Estimates from a network trained on simulations for known or invented materials (not first-principles results)

formula & space group & method & resistivity times mean free path [×10⁻¹⁶ Ω m²] \\
\hline
Mg6Al6Ni2Ir17Ru8 & Pmma & ML-r²SCAN & 14.7 \\
La2RuOsP2O2 & P-4m2, #115 & ML-r²SCAN & 37.8 \\